Neural-network predictions for materials that may not exist (not calculations).

When a-Nb0.48Ge0.27Ti0.25O1.63N0.41 is calculated with ML-r2SCAN with HSE06's shift (remark: a learned potential made the glass; this method failed a lab check), the predicted optical gap E_opt from Tauc extrapolation is 3.5 eV. We ran ML-r2SCAN+rVV10 with HSE06 band edges on Ta(110) on top of B2O3(01−11) (trigonal boria type) and found that its n-type Schottky barrier height is 3.3 eV.